Estimates, from a fitted model

For each compound: ML-estimated Vickers hardness [GPa]; ML-estimated volume per atom [Å³]; ML-estimated shear modulus [GPa]
Mg0.8Sr1.2SiO4: 6.9 12.67 61
CaSr(SiO₃)₂: 6.3 12.91 55
Cr5Ge3: 5.1 13.34 69
Ru₀.₈₉Os₀.₀₈Ir₀.₀₂₈₈Co₀.₀₀₁₂As₂: 9.9 16.52 107
Pr₃In₅O₁₂: 9.4 14.01 62
BeAl₂C₂ (Pmmn, no. 59): 12.5 10.13 118
Pr₂.₉₈Nd₀.₀₂Ga₅O₁₂: 12.2 12.54 73
Sc2Ni6B (Fm-3m): 8.8 11.98 80